Task: estimate the ML-DFT (r2SCAN) result for a (11-2)-oriented monoclinic Sr3Ba2Ge2N6 surface in C2/m.
Answer: ionization potential (IP) 2.3 eV